{"compound": "CsGaTeS", "space_group": "Cc", "method": "ML-r²SCAN", "high-frequency relative permittivity": 4.60}
{"compound": "Sr2Al4Zn4SiS12", "space_group": "C2", "method": "ML-HSE", "high-frequency relative permittivity": 5.03}
{"compound": "Ge2B4SeO11", "space_group": "Pnma", "method": "ML-HSE", "high-frequency relative permittivity": 2.71}
{"compound": "Sr2GeO4", "space_group": "P21/c", "method": "ML-r²SCAN", "high-frequency relative permittivity": 3.22}
{"compound": "Rb2Ge4TeBr8", "space_group": "I4/m", "method": "ML-HSEsol", "high-frequency relative permittivity": 4.63}
{"compound": "SbBSeS3", "space_group": "P21/c", "method": "ML-r2SCAN and r2SCAN+rVV10", "high-frequency relative permittivity": 6.72}
{"compound": "CaPF7", "space_group": "P2_1", "method": "ML-r2SCAN0", "high-frequency relative permittivity": 1.89}
{"compound": "Cs3PrSb3Br21", "space_group": "P-6m2", "method": "ML-r2SCAN and r2SCAN+rVV10", "high-frequency relative permittivity": 3.69}
{"compound": "LiAgSnCl6", "space_group": "P-31c", "method": "ML-HSE", "high-frequency relative permittivity": 3.28}
{"compound": "WRuO4", "space_group": "C2", "method": "ML-HSE", "high-frequency relative permittivity": 9.6}
{"compound": "Ni2InAlO5", "space_group": "C2/m", "method": "ML-HSE", "high-frequency relative permittivity": 3.84}
{"compound": "Ba2Sr3In6Rh4Se8S12", "space_group": "P-1", "method": "ML-r²SCAN", "high-frequency relative permittivity": 7.71}
{"compound": "AgScTe2", "space_group": "P3m1", "method": "ML-r²SCAN", "r2SCAN electronic dielectric constant": 10.8}
{"compound": "KPbVO5", "space_group": "C2/c", "method": "ML-r²SCAN", "r2SCAN electronic dielectric constant": 4.17}
{"compound": "KGeSi2As3", "space_group": "C2/m", "method": "ML-HSEsol", "high-frequency relative permittivity": 7.32}
{"compound": "HfVSi2O7", "space_group": "C2", "method": "ML-HSE", "high-frequency relative permittivity": 3.23}
{"compound": "YCuS2", "space_group": "P3m1", "method": "ML-r²SCAN", "r2SCAN electronic dielectric constant": 7.68}
{"compound": "strontium plutonate (SrPuO3)", "space_group": "P-1", "method": "ML-HSE06, on the structure from r2SCAN+U", "high-frequency relative permittivity": 4.06}
{"compound": "tantalum dioxyfluoride (TaO2F)", "space_group": "P2_12_12_1", "method": "ML-r2SCAN and r2SCAN+rVV10", "high-frequency relative permittivity": 4.00}
{"compound": "LaZnAsO", "space_group": "P4/nmm", "method": "ML-r2SCANh", "high-frequency relative permittivity": 8.4}
{"compound": "C8H13F2N3O3S", "space_group": "P2_1", "method": "ML-HSE", "high-frequency relative permittivity": 2.50}
{"compound": "K2SrH4", "space_group": "I4/mmm", "method": "ML-HSE", "high-frequency relative permittivity": 2.68}
{"compound": "C14H10O2", "space_group": "P-1", "method": "ML-r2SCAN+U and HSE06", "high-frequency relative permittivity": 3.22}
{"compound": "Li3MnCrO8", "space_group": "R3m", "method": "ML-HSE", "high-frequency relative permittivity": 3.45}